Machine-learning estimates, not calculations

ML-HSE06 run on monoclinic HfO2 [P21/c], F_O-Na_i complex finished: energy released by the reaction F_O(+1) + Na_i(-1) → F_O–Na_i(0) = 0.69 eV
ML-predicted HSE06 run on bixbyite In2O3, single Ni interstitial paired with Sn on the In sublattice at nearest-neighbour distance finished: binding energy in the neutral charge state = 0.05 eV
ML-predicted HSE06 run on 4H-SiC, Au_Si-Be_Si complex finished: energy gain upon Au_Si(0) + Be_Si(-1) → Au_Si–Be_Si(-1) = 0.6 eV
ML-predicted HSE06 run on monoclinic ZrO2, complex of an interstitial Fe atom and the S_O substitutional defect at nearest-neighbour separation finished: binding energy (positive if they attract) (between neutral defects) = 0.38 eV